Machine-learning estimates, not calculations

- BN (F-43m), Hf in place of one B atom next to O on the N site: ML-estimated HSE06 binding energy of the pair in charge state +1 1.34 eV
- α-Al2O3, nearest-neighbor pair of interstitial Co and Hf at an Al site: ML-HSE06 binding energy (positive if they attract) (Hf_Al(+1) + Co_i(+2) → Hf_Al–Co_i(+3)) -0.83 eV
- MgO (Fm-3m), complex of Al at a Mg site and Nb on the Mg site: surrogate HSE06 energy gain upon Al_Mg(+1) + Nb_Mg(+1) → Al_Mg–Nb_Mg(+2) -0.29 eV
- fluorite CaF2, Zn on the Ca site next to a Ca vacancy: ML-estimated HSE06 binding energy of the neutral pair 0.72 eV
- α-quartz SiO2, nearest-neighbour configuration of one Y atom in place of a host Si atom and the C_O substitutional defect: ML-predicted HSE06 charge-conserving binding energy for C_O(-1) + Y_Si(-1) → C_O–Y_Si(-2) -0.68 eV
- hexagonal La2O3, complex of P substituting for O and an O_i interstitial: surrogate HSE06 complex binding energy for total charge -3 0.26 eV
- bixbyite In2O3 (Ia-3), single Cl atom replacing O adjacent to Zr substituting for In: surrogate HSE06 binding energy of the neutral pair -0.59 eV
- monoclinic HfO2 (P21/c), nearest-neighbour pair of a single Ca atom replacing Hf and the Mn interstitial: ML-HSE06 neutral binding energy 5.23 eV
- wurtzite AlN, one W atom in place of a host Al atom in the first coordination shell of the Si-on-N substitution: ML-HSE06 pair binding energy at total charge +2 2.48 eV
- cubic Y2O3 (Ia-3), beryllium replacing an yttrium atom paired with antimony on the yttrium site: ML-HSE06 binding energy associated with Be_Y(-1) + Sb_Y(0) → Be_Y–Sb_Y(-1) 0.56 eV
- InGaZnO4 (P2/m), nearest-neighbor pair of substitutional Mn on the In sublattice and Ca substituting for Ga, an ordered alloy: ML-estimated HSE06 equilibrium binding energy at the valence band's top 0.21 eV
- silicon, Pd_Si substitution next to a Mn atom at an interstitial site: estimated HSE06 binding energy of the complex formed via Pd_Si(0) + Mn_i(+1) → Pd_Si–Mn_i(+1) 1.29 eV
- rutile SnO2, Sr on Sn's site next to interstitial F: ML-HSE06 binding energy for Sr_Sn(-1) + F_i(-1) → Sr_Sn–F_i(-2) 0.83 eV
- wurtzite ZnO (P63mc), Mg on the Zn site next to substitutional Mo on the Zn sublattice: ML-predicted HSE06 neutral-state association energy 0.01 eV
- β-Ga2O3, Mg on Ga's site next to interstitial Ga: estimated HSE06 charge-conserving binding energy for Mg_Ga(-1) + Ga_i(+3) → Mg_Ga–Ga_i(+2) 2 eV
- rutile GeO2, Mg on Ge's site next to Sb on Ge's site: ML-HSE06 binding energy of the complex formed via Mg_Ge(-2) + Sb_Ge(+1) → Mg_Ge–Sb_Ge(-1) 0.93 eV
- 3C-SiC, nearest-neighbor pair of interstitial Co and a N atom occupying a C site: ML-HSE06 binding energy of the pair in charge state +1 -0.4 eV
- wurtzite GaN (P63mc), complex of Nb on the Ga site and a Be interstitial: ML-estimated HSE06 binding energy (positive if they attract) (Nb_Ga(0) + Be_i(+2) + 2 e⁻ → Nb_Ga–Be_i(0)) 0.81 eV
- diamond-cubic Ge (Fd-3m), 1NN complex of Mo on the Ge sublattice with S on the Ge sublattice: estimated HSE06 binding energy for all-neutral constituents 1.3 eV
- zinc-blende InP, nearest-neighbour pair of Cd occupying one In site and substitutional Sr on the In site: ML-HSE06 binding energy of the complex formed via Cd_In(-1) + Sr_In(+1) → Cd_In–Sr_In(0) 0.44 eV
- β-Si3N4, I substituting for N and S on the N sublattice on neighbouring sites: ML-HSE06 binding energy for I_N(0) + S_N(-1) → I_N–S_N(-1) 0.78 eV
- monoclinic ZrO2, nearest-neighbour configuration of the Be-on-Zr substitution and an extra Ni atom between lattice sites: ML-HSE06 binding energy (attraction positive) for Be_Zr(0) + Ni_i(+2) → Be_Zr–Ni_i(+2) 1.85 eV
- ZrSiO4 (I41/amd), silicon vacancy beside a Ca_Si substitution: ML-predicted HSE06 association energy for Ca_Si(-2) + v_Si(-4) → Ca_Si–v_Si(-6) -1.62 eV
- cubic diamond (C), complex of substitutional Bi on the C site and O on the C sublattice at nearest-neighbour separation: ML-estimated HSE06 binding energy of the pair in charge state -1 5.47 eV